# Output of a DFT surrogate for materials that may not exist

Within ML-HSE06+SOC, InP/In0.625Al0.375As0.8125Sb0.1875 on In0.375Al0.625As(001) (remark: this method failed a lab check) is found to have an electron barrier from the first layer into the second of 0.1 eV. Mg3Ba on amorphous HfO2 was studied in ML-r2SCAN (remark: a learned potential made the glass), where its unrelaxed work of separation equals 1.9 J/m². Within ML-r2SCAN with HSE06 band edges, nitrogen at the sulfur position (N(S)) in CuInSeS [Cc, no. 9] (at the defect's most favorable μ limit) (remark: further charges may be stable) is found to have a formation energy with Fermi level in mid gap of 2.7 eV. Sr15La3Mg2Te5As10 [I-4] was studied in ML-r2SCAN, where its shear modulus equals 27 GPa. Within ML-r2SCAN+rVV10, 1L-BiOCl/TiTe₂ is found to have a unrelaxed work of separation of 0.2 J/m². BaTi₂O₅ [C2, no. 5] was studied in ML-r2SCAN, where its mean lattice thermal conductivity with one isotope of each element at 300 K by the Boltzmann equation in r2SCAN equals 2.9 W/(m K). Within ML-r2SCAN+rVV10 with HSE06 band edges, Pm-3m NbIr3(100) on I-42m Zr3GeO8(101) (remark: this method failed a lab check) is found to have an electron barrier of 1.7 eV. Within an ML model of a dielectric-dependent hybrid+SOC, the Ca₀.₅Sr₀.₅SnO₃/KTaO₃ heterojunction, strained to LaScO₃ (001) (remark: this method failed a lab check) is found to have a hole barrier from the first layer into the second of -0.6 eV.